magnesium silicon arsenide (MgSiAs2) (Pmc21) | ML-HSE06 | estimated band gap: 0.9 eV
Li2LaBiTe4 (P2/m) | ML-HSE06 | estimated band gap: 1.8 eV
Hf2SN2 (Immm) | ML-HSE06 | estimated band gap: 3.1 eV
Cs4PtS (P4/mmm) | ML-HSE06 | estimated band gap: 2.2 eV
La2Ce3BN6 (C2/m) | ML-HSE06 | estimated band gap: 0.0 eV
BaBi2OF10 (P-1) | ML-HSE06 | estimated band gap: 3.5 eV
K2RbInBr6 (Fm-3m) | ML-HSE06 | estimated band gap: 3.7 eV
C16H13N3 (P-1) | ML-G0W0 with spin-orbit coupling | estimated band gap: 4.2 eV